Task: estimate the ML-r²SCAN with hybrid band edges result for amorphous Si0.7Zr0.3O1.45N0.36 on GaN (remark: a learned potential made the glass; this method failed a lab check).
Answer: electron barrier 2.55 eV

Q: What does ML-r²SCAN with hybrid band edges give for SiGe covered by Mg0.7Y0.3O1.15 (remark: a learned potential made the glass; this method failed a lab check)?
A: The electron barrier is 1.92 eV.

Task: estimate the ML-r²SCAN with hybrid band edges result for amorphous Zr0.8Ba0.2O1.8 on 4H-SiC (remark: a learned potential made the glass; this method failed a lab check).
Answer: electron barrier 0.40 eV

Task: estimate the ML-r²SCAN with hybrid band edges result for amorphous TiZnO3 on GaN (remark: a learned potential made the glass; this method failed a lab check).
Answer: electron barrier 0.96 eV

Q: What does ML-r²SCAN with hybrid band edges give for 4H-SiC covered by Nb0.8Hf0.2O2.4 (remark: a learned potential made the glass; this method failed a lab check)?
A: The electron barrier is -0.13 eV.

Task: estimate the ML-r²SCAN with hybrid band edges result for amorphous Sm0.9Ta0.1O1.6 on 4H-SiC (remark: a learned potential made the glass; this method failed a lab check; 4f levels left out).
Answer: electron barrier -0.13 eV

Q: What does ML-r²SCAN with hybrid band edges give for Si3Ge covered by Zr0.2Ti0.8O2 (remark: a learned potential made the glass; this method failed a lab check)?
A: The electron barrier is 0.40 eV.

Q: What does ML-r²SCAN with hybrid band edges give for monolayer MoSe2 covered by Tm0.9Hf0.1O1.55 (remark: a learned potential made the glass; this method failed a lab check; 4f levels left out)?
A: The electron barrier is 2.83 eV.

Q: What does ML-r²SCAN with hybrid band edges give for InGaP2 covered by Hf0.1Si0.9O2 (remark: a learned potential made the glass; this method failed a lab check)?
A: The electron barrier is 3.81 eV.

Task: estimate the ML-r²SCAN with hybrid band edges result for InAs covered by Y2O3 (remark: a learned potential made the glass; this method failed a lab check).
Answer: electron barrier 3.05 eV

Q: What does ML-r²SCAN with hybrid band edges give for GaN covered by B0.9Ho0.1O1.5 (remark: a learned potential made the glass; this method failed a lab check; 4f levels left out)?
A: The electron barrier is 4.26 eV.

Task: estimate the ML-r²SCAN with hybrid band edges result for InGaP2 covered by Hf0.8Y0.2O1.16N0.5 (remark: a learned potential made the glass; this method failed a lab check).
Answer: electron barrier 1.41 eV